Machine-learning estimates, not calculations

Calculations on F-43m AlSb(111)B on R-3c NaNO3(0001) with ML-estimated r2SCAN+rVV10 yield a work per unit area to separate the interface into two free surfaces of 0.4 J m⁻².

With ML-estimated r2SCAN+rVV10, we obtain for Nb5Si3(110) [I4/mcm] deposited on Zr5Al3C(10-10) [P63/mcm] a work per unit area to separate the interface into two free surfaces of 3.5 J m⁻².

With ML-estimated r2SCAN+rVV10, we obtain for RbH(100) [Fm-3m] deposited on Tl2PtCl6(100) [Fm-3m] a work per unit area to separate the interface into two free surfaces of 0.4 J m⁻².

With ML-estimated r2SCAN+rVV10, we obtain for VIr3(100) [Pm-3m] deposited on Ti3AlN(100) [Pm-3m] a work per unit area to separate the interface into two free surfaces of 5.1 J m⁻².

With ML-estimated r2SCAN+rVV10, we obtain for Ta2C(0001) [P-3m1] deposited on CoSn(20-21) [P6/mmm] a work per unit area to separate the interface into two free surfaces of 4.1 J m⁻².

With ML-estimated r2SCAN+rVV10, we obtain for a film of Ca(111) on La-terminated La2SiO5(010) (remark: this method failed a lab check: a work of adhesion's change between two substrates) a reversible work per unit area to separate the interface into two free surfaces of 0.9 J m⁻².

Calculations on Fd-3m MgCu2(110) on Fm-3m Cu(110) with ML-estimated r2SCAN+rVV10 yield a work per unit area to separate the interface into two free surfaces of 3.6 J m⁻².

Calculations on VB(111) [Cmcm] deposited on MoB2(10-11) [R-3m] with ML-estimated r2SCAN+rVV10 yield a work per unit area to separate the interface into two free surfaces of 5 J m⁻².